Estimates for ideal, clean interfaces

When a Tm(101̄1)/trigonal La₂O₃(0001) junction is calculated with ML-r²SCAN+rVV10 (remark: this method failed a lab check: work of separation), the interfacial work of separation is 1.83 J/m^2. When a Ti₅Te₄(110)/Y₂C(0001) junction is calculated with ML-r²SCAN+rVV10, the interfacial work of separation is 1.61 J/m^2.